Estimates for ideal, clean interfaces

Pm-3m KMgF3(100) on I4/mmm Ca4As2O(001) by ML-r2SCAN+rVV10 → work of separation 0.7 J/m²